# A fitted model's guesses for possibly hypothetical materials (not first-principles results)

[ML-r²SCAN] Ga2Cr3Sc4S6O12 (P-1, triclinic): cohesive energy = 5.41 eV per atom
[ML-r²SCAN] Ru4Cu3Ge2 (P-62m, hexagonal): cohesive energy = 4.93 eV per atom
[ML-r²SCAN] Ni3SnGePt3 (P4/mmm, tetragonal): cohesive energy = 5.07 eV per atom
[ML-r²SCAN] In2Y2Ge (Cmcm, orthorhombic): cohesive energy = 4.08 eV per atom